Surrogate-model predictions

ML-r2SCAN+rVV10 predicts that VRh3(100) on top of trigonal SiO2(10-10) (remark: this method failed a lab check: work of separation) has a work of separation of 3.02 J/m².
ML-r2SCAN+rVV10 gives PtGe(001) on top of Ra(100) a work of separation of 1.82 J/m².